Surrogate-model predictions

SiC (F-43m), O migration by the vacancy mechanism, 3C, on Si's site, paired with a vacancy of Si, charge -2; ML-r2SCAN; migration barrier 5.98 eV
monoclinic hafnium oxide (P2₁/c), migration of the I_O–Va_O pair, singly positive; surrogate r2SCAN; migration barrier 3.05 eV